Predictions of a model fitted to DFT for possibly hypothetical materials:

compound  symmetry  system  theory  remark  result
Sr6PtCu  R-3  -  ML-r2SCAN  -  modulus of rigidity (G) 10.4 GPa
Sr3Ni7Sb2O12  Amm2  at 300 K  ML-r²SCAN+U  -  κ_L (isotopically pure) 2.59 W/mK
Ga0.1875Al0.8125As/InAs heterojunction, strained to In0.125Al0.875Sb (001)  -  -  ML-HSE06 + spin-orbit coupling  this method failed a lab check  conduction band step from the first layer to the second layer -0.75 eV
CaI2 (0001)/GaAs (111)B  -  -  ML-r²SCAN+rVV10 with HSE06 band edges  -  valence band step from the substrate to the film -2.72 eV
Sr2AgHfS5(100) surface  Cmc21  -  ML-RPBE  -  workfunction 4.92 eV
β-Ga0.75Al1.25O3/β-In0.5Al1.5O3 heterojunction, strained to β-Al0.5Ga1.5O3 (001)  -  -  an ML model of a dielectric-dependent hybrid + spin-orbit coupling  this method failed a lab check  valence band step from the second layer to the first layer -0.02 eV
YAgTe2  P-421m  Mn dopant on an Y site  ML-r²SCAN+rVV10 with HSE06 band edges  further charges may be stable  (0/−) acceptor level above the valence band 0.09 eV
Ag0.5K0.5SbO3/KTaO3 heterojunction, strained to Y0.5Bi0.5ScO3 (001)  -  -  an ML model of a dielectric-dependent hybrid + spin-orbit coupling  this method failed a lab check  valence band step from the second layer to the first layer 0.56 eV
As4S5  P21/m  Si on As's site  an ML model of the study of a defect (r²SCAN+rVV10, against HSE06's band edges)  further charges may be stable  E_form (mid-gap Fermi level, growth conditions favoring the defect) 1.78 eV
ruthenium (Ru)  P63/mmc  single calcium impurity atom  ML-r2SCAN  -  heat of solution ΔH_sol from the pure element 2.90 eV
Tm15Ti3Zn14  P3m1  -  ML-r2SCAN  4f levels left out  estimated energy band gap 0.00 eV
Be4Zn6H9I3Br2F6  P-1  -  ML-r2SCAN  -  estimated energy band gap 3.82 eV
HfPF  P21/c  -  ML-r2SCAN  without LO-TO splitting  highest phonon wavenumber at q = 0 (without LO–TO splitting) 476 1/cm
Ca12Ga10Ir5Pd  P-3m1  -  ML-r2SCAN  -  resistivity ρ at 300 K 70 μΩ·cm
amorphous (Ta2O5)0.252(SiO2)0.392(Y2O3)0.147(ZrO2)0.21  -  -  ML-r2SCAN  a learned potential made the glass  static k value 13.8
La5Co2AgPd5W  P4/mbm  -  ML-r2SCAN  -  compression modulus 85 GPa